1. Sr2MnZnHg2Te6 in C2: ML-r2SCAN+rVV10 and PBEsol+U ε_inf 9.3
2. amorphous Sn32Si26Ga23In19 oxide: ML-r2SCAN+rVV10 (remark: a learned potential made the glass) density ρ 5.21 g/cm³
3. CaZnOSe in Cmc2_1: ML-HSE06, on the structure from r2SCAN+U ε_inf 4.59
4. Ba5Ca2Nb4O2 in C2/m: ML-hybrid DFT (HSE06) estimated VBM–CBM gap 0.00 eV